Output of a DFT surrogate for real and hypothetical materials:

[ML-DFT (r2SCAN)] cubic Ag5Ba (space group F-43m): predicted band gap = 0.00 eV
[ML-r²SCAN+U] hexagonal GeMo4O7 (space group P63): m_e* = 8.0 m_e
[ML-DFT (r2SCAN)] CoIr4Ga5 (space group P4/mmm): mean linear CTE at 300 K = 10.3 10⁻⁶/K
[ML-HSE06+SOC] In0.625Ga0.375As0.8125P0.1875/In0.125Al0.6875Ga0.1875As0.625Sb0.375 on InP(110) (remark: this method failed a lab check): conduction band step from In0.625Ga0.375As0.8125P0.1875 to In0.125Al0.6875Ga0.1875As0.625Sb0.375 = 0.92 eV
[ML-r²SCAN+rVV10 with HSE06 band edges] Y2GeO5(10-1)/Te2O5(10-1) heterojunction: valence band step from Te2O5 to Y2GeO5 = 0.01 eV
[ML-DFT (r2SCAN)] Np2PuO6 (space group Immm), neutral O vacancy, O-rich: E_f = 4.97 eV
[ML-r²SCAN+rVV10 with HSE06 band edges] CuAl(001) contact to TiS2(0001) (remark: this method failed a lab check): n-SBH = 0.25 eV
[ML-DFT (r2SCAN)] trigonal CaF24Hg4Mg3Zn4 (space group P-31c), (11-22) face: E_vac − E_VBM = 8.00 eV
[ML-DFT (r2SCAN)] hexagonal C8InN7Ta8W8 (space group P-6m2): predicted band gap = 0.00 eV
[ML-DFT (r2SCAN)] amorphous SiO2/HfO2 with a mixed-oxide dipole layer (50% Gd, 50% V) (remark: a learned potential made the glass; this method failed a lab check; the HfO2 is largely crystalline): ΔVt = -0.259 V
[ML-DFT (r2SCAN)] a-Al0.96Mg0.04O1.48 (remark: a learned potential made the glass): predicted band gap (tail states included) = 4.05 eV
[ML-r²SCAN+rVV10] NaGeTe2As (space group Cm), (111) surface, from the bulk band edges: E_vac − E_VBM = 4.79 eV
[ML-r²SCAN with HSE06's shift] amorphous W44Se30Pb26 oxide (remark: a learned potential made the glass; this method failed a lab check): predicted Tauc gap energy E_T = 4.06 eV
[ML-DFT (r2SCAN)] cubic BiNbO6Rb2 (space group P23): predicted band gap = 1.97 eV
[ML-r²SCAN+rVV10] tetragonal As3Ga2In (space group I-4m2) (remark: without LO-TO splitting): ω_max(Γ) = 266 cm⁻¹
[ML-r²SCAN+rVV10] triclinic As11Bi5O23 (space group P1): B_0 = 28.3 GPa
[ML-HSE06+SOC] Si0.875Sn0.125/Si0.75Ge0.25 heterojunction, strained to Si0.25Ge0.75 (001) (remark: this method failed a lab check): conduction band step from Si0.875Sn0.125 to Si0.75Ge0.25 = -0.09 eV
[ML-DFT (r2SCAN)] film of IrY on a-HfO2 (remark: a learned potential made the glass): work of separation with slabs frozen at the interface geometry = 3.20 J/m^2
[ML-r²SCAN+rVV10] Ce(001)–delafossite-type PdCoO2(01−12) interface (remark: this method failed a lab check): work of separation (WoS) = 4.12 J/m^2
[ML-DFT (r2SCAN)] YBi2TiO8 (space group Cmmm): modulus of rigidity (G) = 69 GPa
[an ML model of the study of a defect (r²SCAN+rVV10, against HSE06's band edges)] tetragonal Ga7InLi8Te16 (space group P-4), C_i (remark: further charges may be stable): ΔH_f of the defect at E_F = E_VBM + E_g/2 in its most favorable growth limit = 4.35 eV
[ML-DFT (r2SCAN)] diamond(110) with a PtGe2 overlayer: specific interface energy γ_i = 4.08 J/m^2
[ML-DFT (r2SCAN)] YPd2As2 (space group P-3m1), (0001) surface: vacuum work function = 4.95 eV
[ML-r²SCAN+U] triclinic FeMnO6Y2 (space group P-1): effective mass of holes = 2.90 m_e
[ML-r²SCAN+rVV10] CuZn(110) on PtCoO2(11−20) (delafossite structure) (remark: this method failed a lab check): work of separation (WoS) = 2.31 J/m^2
[ML-HSE06 on a learned potential's paths] BaTe (space group Fm-3m), Te migration by the interstitial mechanism, path: the easiest: migration energy = 0.18 eV
[ML-DFT (r2SCAN)] Sc3Al on amorphous HfSiO4 (remark: a learned potential made the glass): work of separation with slabs frozen at the interface geometry = 3.23 J/m^2
[ML-r²SCAN+rVV10] monoclinic C8H12B2S4 (space group P21/c): ΔE_f = -0.09 eV per atom
[ML-DFT-PBEsol] Pt9AuAs2Se6 (space group P1): modulus of rigidity (G) = 40.8 GPa
[ML-r²SCAN+D3] a-Ga7S27Se61Si5 (remark: a learned potential made the glass): ΔE_form = -0.11 eV per atom
[ML-HSE06+SOC] GaAs0.0625Sb0.9375/Si0.46875Ge0.53125 heterojunction, strained to Ge (110) (remark: this method failed a lab check): valence band step from Si0.46875Ge0.53125 to GaAs0.0625Sb0.9375 = 0.85 eV
[ML-DFT (r2SCAN)] rhombohedral Ba3Li32Sc12SrZn4 (space group R3m), (01-18) face: surface energy γ = 0.62 J/m^2